According to ML-HSE06 + SOC, the Si1−xGex (x = 0.125)/InxAl1−xP (x = 0.3125) heterojunction, (001) orientation, at the in-plane lattice constant of AlP (remark: this method failed a lab check) has a ΔE_v (first layer relative to the second layer) of 0.56 eV. At the ML-HSE06 + SOC level, the MgS1−xTex (x = 0.6875)/CdSe heterojunction, (110) orientation, at the in-plane lattice constant of MgS0.3125Te0.6875 (remark: this method failed a lab check) shows a ΔE_v (first layer relative to the second layer) of 0.06 eV. According to ML-HSE06 + SOC, the In0.125Al0.8125Ga0.0625N/AlN heterojunction, (0001) orientation, at the in-plane lattice constant of GaN (remark: this method failed a lab check) has a ΔE_v (first layer relative to the second layer) of 0.06 eV. According to ML-HSE06 + SOC, the CdS/Ge heterojunction, (110) orientation, at the in-plane lattice constant of InP (remark: this method failed a lab check) has a ΔE_v (first layer relative to the second layer) of -1.98 eV. According to ML-HSE06 + SOC, Al0.9375In0.0625As/Hg0.3125Zn0.6875S0.4375Te0.5625 on GaAs(110) (remark: this method failed a lab check) has a ΔE_v (first layer relative to the second layer) of -0.41 eV. According to ML-HSE06 + SOC, ZnSe/In0.125Al0.5Ga0.375As0.625P0.375 on AlAs0.625P0.375(001) (remark: this method failed a lab check) has a ΔE_v (first layer relative to the second layer) of -0.52 eV. At the ML-HSE06 + SOC level, the InxGa1−xAs (x = 0.4375)/Al0.5625Ga0.4375As0.6875Sb0.3125 heterojunction, (001) orientation, at the in-plane lattice constant of Zn0.625Cd0.375Se (remark: this method failed a lab check) shows a ΔE_v (first layer relative to the second layer) of -0.04 eV. According to ML-HSE06 + SOC, the Ge/Si1−xGex (x = 0.0625) heterojunction, (001) orientation, at the in-plane lattice constant of InP (remark: this method failed a lab check) has a ΔE_v (first layer relative to the second layer) of 0.50 eV. At the ML-HSE06 + SOC level, the GaAs1−xSbx (x = 0.125)/InxGa1−xAs (x = 0.625) heterojunction, (001) orientation, at the in-plane lattice constant of InP (remark: this method failed a lab check) shows a ΔE_v (first layer relative to the second layer) of 0.22 eV. At the ML-HSE06 + SOC level, the Zn0.125Cd0.1875Mg0.6875Se/MgS1−xTex (x = 0.375) heterojunction, (001) orientation, at the in-plane lattice constant of InP (remark: this method failed a lab check) shows a ΔE_v (first layer relative to the second layer) of -0.64 eV. According to ML-HSE06 + SOC, Ga0.5625Al0.4375Sb0.9375P0.0625/In0.625Al0.375As0.75Sb0.25 on InP(001) (remark: this method failed a lab check) has a ΔE_v (first layer relative to the second layer) of 0.40 eV. According to ML-HSE06 + SOC, the InxGa1−xSb (x = 0.25)/In0.125Al0.4375Ga0.4375Sb heterojunction, (001) orientation, at the in-plane lattice constant of InAs (remark: this method failed a lab check) has a ΔE_v (first layer relative to the second layer) of 0.23 eV. According to ML-HSE06 + SOC, the InxGa1−xAs (x = 0.5)/In0.1875Al0.8125As0.125Sb0.875 heterojunction, (001) orientation, at the in-plane lattice constant of InP (remark: this method failed a lab check) has a ΔE_v (first layer relative to the second layer) of -0.48 eV. At the ML-HSE06 + SOC level, the In0.6875Ga0.3125As0.125P0.875/In0.1875Al0.5Ga0.3125As heterojunction, (110) orientation, at the in-plane lattice constant of Hg0.5625Zn0.4375S0.5Se0.5 (remark: this method failed a lab check) shows a ΔE_v (first layer relative to the second layer) of -0.14 eV. According to ML-HSE06 + SOC, the HgxMg1−xTe (x = 0.0625)/Hg0.6875Cd0.3125Se0.1875Te0.8125 heterojunction, (110) orientation, at the in-plane lattice constant of CdS0.1875Te0.8125 (remark: this method failed a lab check) has a ΔE_v (first layer relative to the second layer) of -0.87 eV. According to ML-HSE06 + SOC, the HgxCd1−xTe (x = 0.625)/MgS heterojunction, (001) orientation, at the in-plane lattice constant of InAs (remark: this method failed a lab check) has a ΔE_v (first layer relative to the second layer) of 2.24 eV.